Estimates from a network trained on simulations for known or invented materials (not first-principles results)

Crystal	Symmetry	System	Method	Remark	Ionization potential (IP) [eV]
tetragonal neodymium oxytelluride (Nd$_{2}$O$_{2}$Te)	No. 139	(103) surface, from the bulk band edges	ML-HSE06	4f levels left out	4.5
CuWO4	C2/c	(10-1) surface, from the bulk band edges	ML-r²SCAN+rVV10	-	7.5
rhombohedral AuF$_{6}$Fe (11$\bar{2}$0) surface	No. 148	from the bulk band edges	ML-HSE06	-	10.0
RhP2	C2/c	(001) surface, from the bulk band edges	ML-r²SCAN	-	5.2
monoclinic Cu$_{2}$F$_{7}$Mg (100) surface	No. 4	from the bulk band edges	ML-HSE06	-	9.9
orthorhombic ordered Sr$_{0.6}$Ca$_{0.4}$O (001) surface	No. 71	from the bulk band edges	ML-r²SCAN	-	3.8
HfO2	I4/mmm	(101) surface, from the bulk band edges	ML-HSE06	-	8.1
monoclinic CdCsLaO$_{3}$ (10$\bar{3}$) surface	No. 11	from the bulk band edges	ML-HSE06	-	4.8
orthorhombic MoN$_{3}$Y (100) surface	No. 40	from the bulk band edges	ML-HSE06	-	5.3
SrB2Se6	P-421c	(102) surface, from the bulk band edges	ML-r²SCAN+rVV10	-	5.5
Ca6Cu4PoSe7Br4	C2/c	(110) surface, from the bulk band edges	ML-r²SCAN	-	5.0
monoclinic O$_{9}$V$_{4}$Y$_{2}$ (001) surface	No. 13	from the bulk band edges	ML-HSE06	-	4.7